Estimates, from a fitted model

For each compound: ML-estimated heat of formation [eV/atom]; ML-estimated average volume per atom [Å³ per atom]; ML-estimated hardness [GPa]; ML-estimated tensile modulus [GPa]; ML-estimated fusion temperature [kelvins]
intermetallic Ga₂Co: -0.26, 14.3, 5.7, 180, 1082
Sm₃.₇₉S₂.₈₂Se₀.₁₈: -2.0, 24, 3.4, 95, 2101
Cu2O6: -0.17, 11.8, 4.0, 63, 589
Sr2GdAsWO9: -2.8, 14.1, 5.1, 105, 1608
MnZnS₃ (manganese zinc sulfide): -0.79, 18.9, 3.7, 82, 1180
Cu₆Ge₅ (copper germanide): -0.02, 14.7, 5.7, 123, 810
MnBrF: -2.1, 20, 1.2, 42.3, 1028
K₃SmSi₂O₇: -3.0, 15.7, 5.0, 91, 1617